# Values estimated by a neural network for materials that may not exist

Formula	Symmetry	Case	Theory	Remark	Result
perovskite cadmium metatitanate	No. 62	Sc incorporated on the Ti sublattice (ScTi)	an ML model of the study of a defect (r2SCAN, against HSE06's band edges, with one trapped carrier's self-interaction removed)	further charges may be stable	defect formation energy at mid-gap under the most favorable growth conditions 0.28 eV
Al2Ag2Te3Se	No. 5	vacancy on the Se sublattice (VSe), in the growth that favours it most	ML-r2SCAN+rVV10 with HSE06 band edges	further charges may be stable	defect formation energy E^f for a mid-gap Fermi level 1.88 eV
Zn2La6O6Te2Se3	No. 44	As incorporated on the Se sublattice (AsSe)	an ML model of the study of a defect (r2SCAN, against HSE06's band edges, with one trapped carrier's self-interaction removed)	further charges may be stable	defect formation energy at mid-gap under the most favorable growth conditions 0.13 eV
Zr2SN2	No. 12	Sc incorporated on the Zr sublattice (ScZr)	an ML model of the study of a defect (r2SCAN, against HSE06's band edges)	further charges may be stable	defect formation energy at mid-gap under the most favorable growth conditions 0.95 eV
PaAlBa2O6	No. 225	Te incorporated on the O sublattice (TeO)	an ML model of the study of a defect (r2SCAN, against HSE06's band edges)	further charges may be stable	defect formation energy at mid-gap under the most favorable growth conditions 5.41 eV
Ca2V2O7	C2/m	F on O's site, in the growth that favours it most	ML-r2SCAN with HSE06 band edges	further charges may be stable	defect formation energy E^f for a mid-gap Fermi level 0.12 eV
La3CuSnSe7	P63	Ni on Sn's site, in the growth that favours it most	ML-r2SCAN+rVV10 with HSE06 band edges	further charges may be stable	defect formation energy E^f for a mid-gap Fermi level 0.89 eV
CdMgTe2	No. 115	Cu incorporated on the Mg sublattice (CuMg), in the growth that favours it most	ML-r2SCAN+rVV10 with HSE06 band edges	further charges may be stable	defect formation energy E^f for a mid-gap Fermi level 0.36 eV
BiCrSe3O9	No. 19	Se interstitial (Se_i), in the growth that favours it most	ML-r2SCAN with HSE06 band edges	further charges may be stable	defect formation energy E^f for a mid-gap Fermi level 2.92 eV
SnSr2S4	No. 40	Li incorporated on the Sr sublattice (LiSr), in the growth that favours it most	ML-r2SCAN+rVV10 with HSE06 band edges	further charges may be stable	defect formation energy E^f for a mid-gap Fermi level 0.39 eV
InCdAsS	No. 160	Cd on the In site (CdIn), in the growth that favours it most	ML-r2SCAN+rVV10 with HSE06 band edges	further charges may be stable	defect formation energy E^f for a mid-gap Fermi level 0.53 eV
ZnCaSi2P4	No. 82	P on the Zn site (PZn), in the growth that favours it most	ML-r2SCAN+rVV10 with HSE06 band edges	further charges may be stable	defect formation energy E^f for a mid-gap Fermi level 1.44 eV